Crystal, Space group, Method, Hole polaron binding [meV]
BeSnP2, "I-42d, no. 122", ML-r²SCAN, 7.9
La2Sn2O5, "P2/c, no. 13", ML-r²SCAN, 138
Sm2Zr2TeN4, "P4_2mc, no. 105", ML-r²SCAN, 60
HfC5BrN5, R-3m, ML-r²SCAN+rVV10 and r²SCAN, 146
Rb2Sc2BeSe5, "P-1, no. 2", ML-r²SCAN, 57
La6U3Te5S10, "Pnma, no. 62", ML-r²SCAN, 50
Er2O2(CN2), "P-3m1, no. 164", ML-r²SCAN, 349
Y2GeSe3S3, "P-1, no. 2", ML-r²SCAN+rVV10 and r²SCAN, 45